Estimates from a network trained on simulations for known or invented materials (not simulated directly)

At the ML-r²SCAN+rVV10 level, bilayer CuTe2Cl (remark: this method failed a lab check) shows a work of separation of 0.329 J/m².
At the ML-DFT (r2SCAN) level, BaAg2VSeS3 in P1 shows a shear modulus of 14.5 GPa.
At the ML-DFT (r2SCAN) level, Ta5Ti2InC4N6 in P4/mmm shows a shear modulus of 118 GPa.
According to ML-DFT (r2SCAN), Ca2Sc2O5 in Ima2 has an electronic permittivity by r2SCAN of 3.78.
According to ML-r²SCAN with HSE06 band edges, F on O's site in Ti3SiO8 in P-43m (in the growth that favours it most) (remark: further charges may be stable) has a formation energy with Fermi level in mid gap of -1.15 eV.
According to ML-r²SCAN+rVV10, Fm-3m KCl(100) on top of Pnnm InS(010) (remark: this method failed a lab check) has a work of separation of 0.23 J/m².
At the ML-DFT (r2SCAN) level, CaYAlB2O7 in I222 shows a static dielectric constant of 11.9.
At the ML-r²SCAN+rVV10 with HSE06 band edges level, a F-43m InP(110)/P2_1/c Ba2Bi2O5(100) junction shows a valence offset (film less substrate) of 1.21 eV.
According to ML-r²SCAN+rVV10, BL InOI (remark: this method failed a lab check) has a work of separation of 0.227 J/m².
At the ML-r²SCAN, quasi-harmonic to first order level, ZrSc2NbSn3Ru in Cmcm shows a mean linear thermal expansion at 300 K by r2SCAN of 9.5 10⁻⁶/K.
At the ML-DFT (r2SCAN) level, CaCuSb(100) in C2/c shows a surface energy of 0.72 J/m².
At the ML model of a dielectric-dependent hybrid + SOC level, KTaO3/CaZrO3, pseudomorphic on KTaO3(001) (remark: this method failed a lab check) shows an electron barrier from the first layer into the second of 2.16 eV.